Estimates, from a fitted model

Columns: ML-estimated bulk modulus B [GPa]; ML-estimated characteristic Debye temperature [K]; ML-estimated formation enthalpy [eV/atom]
Tm1.94Sc0.06Ir2O7, 203 365 -2.35
Mn0.2Ru0.8, 260 474 -0.01
Pt4LaN12, 100 309 0.29
Eu0.62La0.38Pd3, 124 246 -0.72
Tl2Ag3V3O12, 81 253 -1.51
Sc1.78Zr0.4F2.22, 86 458 -2.96
Zn3WO5Br2, 40.6 229 -1.77
GdErO3, 149 398 -3.86
Ho2AsS, 90 300 -2.00
KLi0.92Rb0.08SO4, 32.6 379 -2.14
Fe4EuGa8, 106 345 -0.32
InTa2N, 202 290 -0.63
Au0.9Cu0.1S2, 37.7 205 -0.03
Cs7As2Se2Br12Cl9, 12.6 125 -1.27
TlSe2, 24.6 137 -0.20
AuPr3O6, 137 341 -2.87
Ba2ClN, 43.2 203 -1.63
Na3PrFe1.2B0.8O6, 87 414 -2.39
Ta9Zr4Cs3O32, 116 388 -3.18
LiAg2, 63 218 -0.13
Au0.05Pd0.95Te2, 64 206 -0.30
Rh2Mg, 158 323 -0.26
MnRhB4, 230 674 -0.30
rhombohedral Bi2InSe4 (space group R-3m, No. 166), 46.6 169 -0.40
CrSbRh, 124 275 -0.32
aluminum orthovanadate (AlVO4), 120 645 -2.80
P1.34Sb0.66O3, 22.0 279 -1.92
Ge3P4, 52 371 -0.09
Y4CeSi3C, 80 342 -0.77
RbP7, 17.1 240 -0.21
Ga2V3La3O15, 110 411 -2.92
Cd2PtO8H8, 58 323 -1.05